Values estimated by a neural network for real and hypothetical materials

With ML-DFT (r2SCAN), we obtain for GaN (0001) with a Co overlayer an interface energy of 2.78 J/m².
Calculations on Al2DyKS4 [I-4] with ML-hybrid DFT (HSE06) (remark: 4f levels left out) yield an estimated band gap of 1.45 eV.
Calculations on Sr3Tl4Sn4 [Immm] with ML-DFT (r2SCAN) yield a formation energy of -0.40 eV per atom.
With ML-DFT (r2SCAN), we obtain for Rb2AgZnF6 [I4/mmm] a hole mass of 1.88 m_e.
With ML-r2SCAN+rVV10, we obtain for Fd-3m LaPt2(111) on Cmc21 Zn2PN3(100) (remark: this method failed a lab check) a work of separation of 2.24 J/m².
Calculations on amorphous germanium-arsenic-sulfur (22 at.% Ge, 29 at.% As and 49 at.% S) with ML-r2SCAN+D3 (remark: a learned potential made the glass) yield an estimated gap without tail states of 1.93 eV.
Calculations on monolayer HfSe2 on NbSe2 with ML-r2SCAN+rVV10 yield a unrelaxed work of separation of 0.26 J/m².
With ML-r2SCAN+rVV10, we obtain for the (30-31) surface of Ca2Co2I [P63/mmc] a work function of 3.15 eV.